gold in Fm$\bar{3}$m, no. 225, dilute Ag solute by ML-r2SCAN meta-GGA -> solution energy E$_{sol}$ (elemental solute reference) -0.2 eV
LiMgAsO4 in Pnma by ML-DD-r2SCANH with spin-orbit coupling -> estimated E$_{gap}$ 8.0 eV
hydrogen in copper at 500 K by ML-r2SCAN meta-GGA -> segregation free energy at grain boundaries (ΔF$_{seg}$) -0.2 eV
calcium monotelluride in Pm$\bar{3}$m, no. 221, vacant tellurium site ($\mathrm{Vac_{Te}}$) by ML-r2SCAN with HSE06 band edges (remark: further charges may be stable) -> acceptor ionization energy (0/−) 1.1 eV